# Estimates from a network trained on simulations for materials that may not exist

ML-r2SCAN+rVV10 with HSE06 band edges gives the TiSe₂–ML HfS₂ interface (remark: this method failed a lab check) an n-type SBH of 0.58 eV.
ML-HSE06+SOC gives AlP₀.₀₆₂₅Sb₀.₉₃₇₅/In₀.₆₈₇₅Ga₀.₃₁₂₅As₀.₆₈₇₅Sb₀.₃₁₂₅, coherently strained to (001)-oriented InAs (remark: this method failed a lab check) a valence band offset ΔEv (positive if lower in In₀.₆₈₇₅Ga₀.₃₁₂₅As₀.₆₈₇₅Sb₀.₃₁₂₅) of -0.13 eV.
ML-r2SCAN+U and HSE06 gives CeP2O7 (space group P212121) an electronic dielectric constant of 3.14.
ML-r2SCAN meta-GGA gives magnesium pyrovanadate (Mg₂V₂O₇) (space group No. 96) a hole mass of 10.6 m_0.
ML-r2SCAN meta-GGA gives BaSc₃Sr₄ (space group No. 187) an unscreened plasma frequency ωp from the r²SCAN functional of 1.44 eV.
ML-r2SCAN meta-GGA predicts that crystalline Pt3Nb on amorphous ZrO2 (remark: a learned potential made the glass) has an unrelaxed work of separation of 3.10 J/m².
ML-r2SCAN meta-GGA gives As₆C₆CeMo₄Si₂W₈ (space group No. 12) a ΔHf of -0.26 eV/atom.
ML-r2SCAN meta-GGA predicts that Al₆Co₉Rh₁₀ (space group No. 44) has a bulk modulus of 210 GPa.
ML-r2SCAN+rVV10 with HSE06 band edges gives Fm-3m HfO2(110) on P42/mnm SnO2(101) a valence band offset ΔEv (positive if lower in SnO₂) of 0.26 eV.
ML-r2SCAN meta-GGA predicts that AuMgZn₂ (space group No. 28) has a ΔHf of -0.28 eV/atom.
ML-r2SCAN, quasi-harmonic to first order gives Sc2Mn4O9 (space group P-3c1) a mean linear thermal expansion coefficient at room temperature from r2SCAN of 7.7 ×10⁻⁶ K⁻¹.
ML-r2SCAN+U and HSE06 gives Ba6YAl6RhS9O9 (space group P-1) a static dielectric constant κ of 11.3.